Predictions of a model fitted to DFT for real and hypothetical materials.

crystal	functional	remark	electron barrier [eV]
monolayer MoSe2 on Fe(110)	ML-r²SCAN+rVV10 with HSE06 band edges	this method failed a lab check	0.79
monolayer SnSe on Pt(110)	ML-r²SCAN+rVV10 with HSE06 band edges	this method failed a lab check	0.68
Nb(110)–monolayer GaTe interface	ML-r²SCAN+rVV10 with HSE06 band edges	this method failed a lab check	0.62
monolayer WSe2 on Ti2CCl2	ML-r²SCAN+rVV10 with HSE06 band edges	this method failed a lab check	1.25